These calculated values have been blurred a little, so none is exact.

With exchange and correlation described by approximate r²SCAN+rVV10 with HSE06 band edges, the band offset CBM(Mo0.75W0.25S2) − CBM(ZrSSe) for Mo0.75W0.25S2 on ZrSSe is 0.50 eV.
Result for a PdS2/GaSe heterobilayer, approximate r²SCAN+rVV10 with HSE06 band edges level, band offset CBM(PdS2) − CBM(GaSe): -1.00 eV.
If approximate r²SCAN+rVV10 with HSE06 band edges is used for Mo0.75W0.25Se2 on ZrNBr, the resulting band offset CBM(Mo0.75W0.25Se2) − CBM(ZrNBr) is about 0.47 eV.
The entry for a MoxW1−xS2 (x = 0.75)/MoSi2N4 heterobilayer records the approximate r²SCAN+rVV10 with HSE06 band edges band offset CBM(Mo0.75W0.25S2) − CBM(MoSi2N4) as -0.61 eV.
The band offset CBM(Sb2Te2Se) − CBM(SiH) obtained with approximate r²SCAN+rVV10 with HSE06 band edges for a Sb2Te2Se/SiH heterobilayer is about -1.87 eV.
According to approximate r²SCAN+rVV10 with HSE06 band edges, the band offset CBM(MoSSe) − CBM(PtTeS) for a MoSSe/PtTeS heterobilayer equals 1.5 eV.
For a Sb2Te2Se/HfSe2 heterobilayer, the band offset CBM(Sb2Te2Se) − CBM(HfSe2) expected from approximate r²SCAN+rVV10 with HSE06 band edges is -0.17 eV.
The approximate r²SCAN+rVV10 with HSE06 band edges result for the band offset CBM(In2Se3-tet) − CBM(MoSSe) of an In2Se3-tet/MoSSe heterobilayer is -0.24 eV.
[approximate r²SCAN+rVV10 with HSE06 band edges] The band offset CBM(WSi2N4) − CBM(Mo0.5W0.5Te2) for a WSi2N4/MoxW1−xTe2 (x = 0.5) heterobilayer is about 0.63 eV.
With the approximate r²SCAN+rVV10 with HSE06 band edges functional, the band offset CBM(Bi2Te3) − CBM(GeH) for a Bi2Te3/GeH heterobilayer works out to -1.9 eV.
For a system consisting of a PbI2/MoSe2 heterobilayer, the approximate r²SCAN+rVV10 with HSE06 band edges band offset CBM(PbI2) − CBM(MoSe2) is -0.30 eV.
[approximate r²SCAN+rVV10 with HSE06 band edges] The band offset CBM(LaOBr) − CBM(HfS2) for LaOBr on HfS2 is about 2.7 eV.
The approximate r²SCAN+rVV10 with HSE06 band edges result for the band offset CBM(PdS2) − CBM(ZrSe2) of a PdS2/ZrSe2 heterobilayer is about 0.91 eV.
Within the approximate r²SCAN+rVV10 with HSE06 band edges approximation, the band offset CBM(CF) − CBM(ZrNI) for CF on ZrNI takes the value about -0.16 eV.
If you need the band offset CBM(WS2) − CBM(Cu2WS4) for a WS2/Cu2WS4 heterobilayer, approximate r²SCAN+rVV10 with HSE06 band edges gives about -0.1 eV.
Estimated band offset CBM(Mo0.75W0.25Se2) − CBM(WSTe) for a MoxW1−xSe2 (x = 0.75)/WSTe heterobilayer (approximate r²SCAN+rVV10 with HSE06 band edges): -0.39 eV.
Entry for an In2Se3-oct/HfNI heterobilayer (remark: unreliable, as it has next to no gap): approximate r²SCAN+rVV10 with HSE06 band edges band offset CBM(In2Se3-oct) − CBM(HfNI) = about -0.99 eV.
